ML estimates for materials that may not exist.

Crystal, Symmetry, Case, Functional, Result
HfRbYS₄, P2/m, -, ML-r2SCAN+rVV10, formation energy -2.04 eV per atom
CuNi2O3, P-3m1, at 300 K, ML-r2SCAN+U, isotopically pure lattice thermal conductivity 14.5 W/(m K)